Machine-learning estimates, not calculations

crystal & case & theory & migration barrier [eV] \\
\hline
3C-SiC & diffusion of the Bi_C-V_C complex, charge state 0 & ML-estimated r2SCAN meta-GGA & 6 \\